Machine-learning estimates, not calculations

ML-hybrid DFT (HSE06) predicts that a missing O atom paired with the N interstitial in monoclinic HfO2 has an E_bind for V(O)⁰ + N(i)⁻³ -> (V(O)-N(i))⁻³ (energy cost of separating the pair) of 1.01 eV.

ML-predicted hybrid DFT (HSE06) predicts that O at the N position paired with the vanadium interstitial in alpha-GaN has an E_bind for O(N)⁺¹ + vanadium(i)⁰ -> (O(N)-vanadium(i))⁺¹ (energy cost of separating the pair) of 0.29 eV.

ML-estimated hybrid DFT (HSE06) gives Pt at the C position paired with the Na interstitial in 4H-SiC an E_bind for Pt(C)⁻¹ + Na(i)⁺¹ -> (Pt(C)-Na(i))⁰ (energy cost of separating the pair) of 1.01 eV.

ML-estimated hybrid DFT (HSE06) predicts that B on Si's site next to Sb on Si's site in Si2N2O (Cmc21) has an E_bind for B(Si)⁰ + Sb(Si)⁺¹ -> (B(Si)-Sb(Si))⁺¹ (energy cost of separating the pair) of 0.44 eV.

surrogate hybrid DFT (HSE06) predicts that Ca at the Zr position paired with the vanadium interstitial in baddeleyite (ZrO2) has an E_bind for Ca(Zr)⁻² + vanadium(i)⁰ -> (Ca(Zr)-vanadium(i))⁻² (energy cost of separating the pair) of 0.37 eV.

ML-estimated hybrid DFT (HSE06) predicts that a missing O atom paired with the Cu interstitial in α-quartz SiO2 has an E_bind for V(O)⁰ + Cu(i)⁰ -> (V(O)-Cu(i))⁰ (energy cost of separating the pair) of 1.78 eV.

surrogate hybrid DFT (HSE06) gives C on As's site next to interstitial Cr in zinc-blende GaAs (F-43m) an E_bind for C(As)⁻¹ + Cr(i)⁰ -> (C(As)-Cr(i))⁻¹ (energy cost of separating the pair) of 0.2 eV.

ML-estimated hybrid DFT (HSE06) predicts that As at the Zn position paired with Mg at the Zn position in wurtzite ZnO (P63mc) has an E_bind for n-type limit, E_F = E_c (energy cost of separating the pair) of 0.07 eV.